A fitted model's guesses for materials that may not exist

Calculations on YPuBr₆ [C2] (evaluated at temperature T = 300 K) with ML-r2SCAN+rVV10 yield a lattice thermal conductivity κl in the absence of isotopic disorder of 0.8 W/m·K.

Calculations on Li₃B₃O₅(OH)₂ [Pnma] (evaluated at temperature T = 300 K) with ML-r²SCAN yield a lattice thermal conductivity κl in the absence of isotopic disorder of 4 W/m·K.

With ML-r²SCAN, we obtain for TlCuHfO₃ [Cmcm] (evaluated at temperature T = 300 K) a lattice thermal conductivity κl in the absence of isotopic disorder of 2.1 W/m·K.

Calculations on YGeTe3 [P-31m] (at 300 K) with ML-r²SCAN yield a lattice thermal conductivity κl in the absence of isotopic disorder of 2.6 W/m·K.

With ML-r²SCAN, we obtain for In₄Sb₂O₉ [Pbam] an isotropic average of the lattice thermal conductivity tensor at 300 K without isotopic disorder (phonon Boltzmann equation, r2SCAN meta-GGA) of 4 W/m·K.

With ML-r2SCAN+rVV10, we obtain for PbCa₂GeSe₄ [Pm] an isotropic average of the lattice thermal conductivity tensor at 300 K without isotopic disorder (phonon Boltzmann equation, r2SCAN meta-GGA) of 1.8 W/m·K.

Calculations on NaSr₂Y₂AsS₄ [C2/m] (evaluated at temperature T = 300 K) with ML-r²SCAN yield a lattice thermal conductivity κl in the absence of isotopic disorder of 5 W/m·K.

Calculations on PO(InO₄) [P6₃] (evaluated at temperature T = 300 K) with ML-r²SCAN yield a lattice thermal conductivity κl in the absence of isotopic disorder of 1.9 W/m·K.

Calculations on WSiS₄ [R3m] (temperature: 300) with ML-r2SCAN+rVV10 yield an isotropic average of the lattice thermal conductivity tensor at 300 K without isotopic disorder (phonon Boltzmann equation, r2SCAN meta-GGA) of 80 W/m·K.

Calculations on Fe3GeO6 [Cmc21] (at 300 K) with ML-r²SCAN yield a lattice thermal conductivity κl in the absence of isotopic disorder of 4 W/m·K.

Calculations on BaCu₂P₂S₆ [P1̄] with ML-r2SCAN+D4 yield an isotropic average of the lattice thermal conductivity tensor at 300 K without isotopic disorder (phonon Boltzmann equation, r2SCAN meta-GGA) of 0.9 W/m·K.

Calculations on Ac2H2TeSe [P-3m1] with ML-r2SCAN+rVV10 yield an isotropic average of the lattice thermal conductivity tensor at 300 K without isotopic disorder (phonon Boltzmann equation, r2SCAN meta-GGA) of 7 W/m·K.

Calculations on Rb₂AgAlSb₂ [I4̄3d] (evaluated at temperature T = 300 K) with ML-r²SCAN yield a lattice thermal conductivity κl in the absence of isotopic disorder of 0.9 W/m·K.

Calculations on Tl4ZnSnSb2Te2 [Pccm] (temperature: 300) with ML-r²SCAN yield an isotropic average of the lattice thermal conductivity tensor at 300 K without isotopic disorder (phonon Boltzmann equation, r2SCAN meta-GGA) of 0.4 W/m·K.

Calculations on Mg2MoO5 [Cmcm] with ML-r²SCAN yield an isotropic average of the lattice thermal conductivity tensor at 300 K without isotopic disorder (phonon Boltzmann equation, r2SCAN meta-GGA) of 3.2 W/m·K.

Calculations on ordered CdTe₀.₅Se₀.₅ [R3m] with ML-r²SCAN yield an isotropic average of the lattice thermal conductivity tensor at 300 K without isotopic disorder (phonon Boltzmann equation, r2SCAN meta-GGA) of 4 W/m·K.